ML-r²SCAN predicts that La6Y4In2Sn3Ir10 (space group Immm) has a Drude plasma frequency of 2.3 eV.
ML-r²SCAN+rVV10 with HSE06 band edges gives a magnesium-on-copper antisite (Mg_{Cu}) in Cu₂GeMgTe₄ (space group I-42m) (at the chemical potential limit most favorable to the defect) (remark: further charges may be stable) a formation energy with the Fermi level at midgap of 0.5 eV.
ML-r²SCAN gives O-terminated diamond(110) covered by NiSi₂ an interfacial energy σ of -2.7 J/m2.
ML-r²SCAN predicts that the (001) surface plane of FeGa₂Sn (space group P-42₁m) has a work function φ of 4.4 eV.
ML-r²SCAN gives the (10-12) surface plane of BiSc₂Se (space group P6₃/mmc) a work function φ of 3.2 eV.
ML-r²SCAN+rVV10 predicts that a-Al–C–H (22 at.% Al, 46 at.% C and 32 at.% H, mass density 1.798 g cm⁻³) (remark: a learned potential made the glass) has a Young's modulus of 95 GPa.
ML-r²SCAN+rVV10 predicts that amorphous hafnium titanium scandium oxide (Ti/(Hf+Ti+Sc) = 0.19, Sc/(Hf+Ti+Sc) = 0.13) (remark: a learned potential made the glass) has an energy of formation ΔEf of -3.7 eV per atom.
ML-r²SCAN predicts that the (104) surface plane of Be₆CoNi (space group P4/mmm) has a work function φ of 5.0 eV.
ML-r²SCAN gives largely disordered CrZn/a-HfO₂, with 4.5 O/nm² at the interface (remark: a learned potential made the glass; this method failed a lab check) an effective work function of the metal on the dielectric of 4.4 eV.
ML-HSE06 + SOC gives GaP0.625Sb0.375/GaAs on GaAs(110) (remark: this method failed a lab check) a band offset VBM(GaP₀.₆₂₅Sb₀.₃₇₅) − VBM(GaAs) of 0.3 eV.
ML-r²SCAN+rVV10, without spin-orbit coupling, averaged at 300 K, over all directions predicts that Br₉Cd₃CeCs₄Te₂ (space group P-1) has an average hole effective mass of 19 mₑ.
ML-r²SCAN gives amorphous zirconium silicon aluminum oxide (Si/(Zr+Si+Al) = 0.2, Al/(Zr+Si+Al) = 0.07) (remark: a learned potential made the glass) a static dielectric constant ε0 of 18.